Estimated by a model fitted to DFT

## β-Ga2O3 (space group C2/m), N-on-O substitution directly beside the Sn_Ga substitutional defect
estimated HSE06 results
association energy for N_O(0) + Sn_Ga(+1) → N_O–Sn_Ga(+1): -0.01 eV

## Al2O3 (space group C2/m), +3 state of Ta atom at an interstitial site, θ-phase
ML-r2SCAN results
activation energy for migration: 1.68 eV